MgZnHfO4 [Imma] | ML-r²SCAN, quasi-harmonic to first order | r²SCAN orientation-averaged coefficient of linear thermal expansion at room temperature 6.9 ppm/°C
GdBi3O6 [R-3m] | ML-r2SCAN | average linear thermal expansion coefficient at room temperature 9.1 ppm/°C
FeCo3 [Fm-3m] | ML-r²SCAN, quasi-harmonic to first order | r²SCAN orientation-averaged coefficient of linear thermal expansion at room temperature 9.1 ppm/°C
Ti3SiAs [Cmcm] | ML-r²SCAN, quasi-harmonic to first order | r²SCAN orientation-averaged coefficient of linear thermal expansion at room temperature 8.5 ppm/°C
Y2SiB2O8 [P-1] | ML-r2SCAN | average linear thermal expansion coefficient at room temperature 6.5 ppm/°C
MgNi3Hg2 [I4_1/amd] | ML-r²SCAN, quasi-harmonic to first order | r²SCAN orientation-averaged coefficient of linear thermal expansion at room temperature 17.4 ppm/°C
ThInSnSb [P2_1/m] | ML-r²SCAN, quasi-harmonic to first order | r²SCAN orientation-averaged coefficient of linear thermal expansion at room temperature 13.4 ppm/°C
SrCa2Pt3O9 [Cmcm] | ML-r2SCAN | average linear thermal expansion coefficient at room temperature 7.0 ppm/°C
Cd3BeTe4 [I-42m] | ML-r²SCAN+rVV10 | average linear thermal expansion coefficient at room temperature 6.7 ppm/°C
La4Ta15CoCu4Ru18 [Pmc2_1] | ML-r²SCAN, quasi-harmonic to first order | r²SCAN orientation-averaged coefficient of linear thermal expansion at room temperature 6.8 ppm/°C
V2Rh [P63/mcm] | ML-r²SCAN, quasi-harmonic to first order | r²SCAN orientation-averaged coefficient of linear thermal expansion at room temperature 7.7 ppm/°C
LaTiN2 [P4/nmm] | ML-r2SCAN | average linear thermal expansion coefficient at room temperature 7.8 ppm/°C
Li2Zr6AlN6 [P3m1] | ML-r²SCAN, quasi-harmonic to first order | r²SCAN orientation-averaged coefficient of linear thermal expansion at room temperature 8.3 ppm/°C
RhGe [Pnma] | ML-r2SCAN | average linear thermal expansion coefficient at room temperature 10.4 ppm/°C
TiAl8C7 [R-3m] | ML-r2SCAN | average linear thermal expansion coefficient at room temperature 6.2 ppm/°C
Mg2Al3 [P4_132] | ML-r2SCAN | average linear thermal expansion coefficient at room temperature 18.7 ppm/°C